ML-r²SCAN+rVV10 predicts that YAgThTe4 (space group P31m) (at 300 K) has an isotopically pure lattice thermal conductivity of 1.58 W/m·K. ML-r²SCAN gives ZnSnGeAsP (space group P1, #1) (remark: without LO-TO splitting) a maximum zone-center phonon frequency (no LO-TO splitting) of 340 cm⁻¹. ML-r²SCAN+U predicts that a neutral O vacancy in Ca2NiMoO6 (space group Fm-3m) (O-rich) has an energy of formation of 4.41 eV. ML-r²SCAN gives amorphous Al51B36Te13 oxynitride with 35% N (remark: a learned potential made the glass) a static relative permittivity ε_r of 8.7.